In place of calculations or measurements, all entries below give a machine-learned model's estimate of what the named method would yield. Some random noise has been added.

Question: For a layer of TiN(001) on a substrate of Fe2P-type Pd2Si(11-21) with 8.5 atoms/nm² of Zr sandwiched between them (remark: this method has passed no lab check, and failed one on pairs that react), what is the relaxed work of separation (impurity left on the energetically preferred surface) in ML-estimated r²SCAN+rVV10? Answer: about 3.17 J/m^2.
The ML-estimated r2SCAN data give the relaxed separation energy per unit area for Pt(111) on monoclinic tungsten trioxide-type WO3(001) with a sheet density of 2.8e14 H atoms per cm² between them (remark: not checked against measurements) as 0.2 J/m^2.
ML-estimated r2SCAN puts the work of separation for Ag(111) bonded to orthorhombic perovskite-type LaInO3(010) with 5.9 O atoms per square nanometre in between (remark: not checked against measurements) at 1.6 J/m^2.
Our ML-estimated r2SCAN estimate of the interfacial work of separation for a layer of Bi(0001) on a substrate of C49-type HfSi2(111) with a sheet density of 1.3e15 O atoms per cm² sandwiched between them (remark: not checked against measurements) is 0.08 J/m^2.
For Sn(100) bonded to molybdenum disilicide-type WSi2(001) with Cl at a dose of 1.3e15 cm^-2 in between (remark: this method has passed no lab check, and failed one on pairs that react), the film-substrate work of separation (including relaxation, with the impurity remaining on the surface where it is more stable) expected from ML-estimated r²SCAN+rVV10 is 0.83 J/m^2.
In the ML-estimated r²SCAN+rVV10 description of Ag(111) on Ti-terminated 211 MAX-type Ti2AlC(0001) with 12.4 atoms/nm² of Cl between them (remark: this method has passed no lab check, and failed one on pairs that react), the impurity-modified work of separation is 0.6 J/m^2.
Here the work of separation after relaxation for Rh(001) deposited over Mn at 4.7 atoms per nm² on HfO2(001) (tetragonal zirconia type) (remark: not checked against measurements) is given by ML-estimated r2SCAN as about 1.2 J/m^2.
Q: What is the ML-estimated r2SCAN work of separation after relaxation for Ta(110) deposited over 7.0e14 F atoms per square centimetre on Ti-terminated Mn5Si3-type Ti5Si3(0001) (remark: not checked against measurements)? A: 1.2 J/m^2.
As for the Os(0001)/MnP-type NiGe(111) interface with Cl at an areal density of 10.6 nm^-2 (remark: this method has passed no lab check, and failed one on pairs that react), the relaxed separation work (lower of the values for leaving the impurity on the film or on the substrate) with ML-estimated r²SCAN+rVV10 comes out at 1.0 J/m^2.
Checked the ML-estimated r²SCAN+rVV10 work of separation (relaxed separated slabs minus the joined interface, per unit area, with the impurity on its preferred side) for In(101) on fluorite-type BaF2(111) with 6.1 C atoms per square nanometre where the two meet (remark: this method failed a lab check: a work of adhesion's change between two substrates) and got about 0.6 J/m^2.
Evaluating the interfacial work of separation (both surfaces relaxed, impurity retained by the one that binds it more strongly) for Co(0001)/In2O3(01-12) (corundum type) with 14.2 atoms/nm² of O between film and substrate (remark: this method failed a lab check: a work of adhesion's change between two substrates) with ML-estimated r²SCAN+rVV10 gives 0.6 J/m^2.
At the ML-estimated r²SCAN+rVV10 level, the work of adhesion (energy per area to part the interface into relaxed surfaces, leaving the impurity where the energy is lower) for Sn(100) on delafossite-type PdCoO2(01-12) with a sheet density of 1.9e14 O atoms per cm² trapped beneath the film (remark: this method has passed no lab check, and failed one on pairs that react) is 1.7 J/m^2.
The table lists the ML-estimated r2SCAN work of separation (relaxed separated slabs minus the joined interface, per unit area, with the impurity on its preferred side) for the Tl(0001)/ζ-Fe2N-type W2C(111) boundary decorated with Mg impurities at 1.4e15 cm⁻² (remark: not checked against measurements) as about 1.0 J/m^2.
What does ML-estimated r2SCAN give for the work of separation (relaxed, with the impurity staying on whichever surface gives the lower energy) of the NiAl(110)/α-MoB-type MoB(110) interface after the addition of 8.1e14 Cl atoms per square centimetre (remark: not checked against measurements)? 0.41 J/m^2.
Estimated relaxed work of separation for the Ru(0001)/Zr-terminated orthorhombic perovskite-type CaZrO3(010) boundary decorated with H at a coverage of 1/2 ML (remark: this method failed a lab check: a work of adhesion's change between two substrates) (ML-estimated r²SCAN+rVV10): 1.03 J/m^2.
When a layer of Ru(0001) on a substrate of Ti-terminated tetragonal perovskite-type PbTiO3(100) with C at a coverage of 0.15 ML sandwiched between them (remark: not checked against measurements) is treated with ML-estimated r2SCAN, the work of adhesion (energy per area to part the interface into relaxed surfaces, leaving the impurity where the energy is lower) is 1.1 J/m^2.
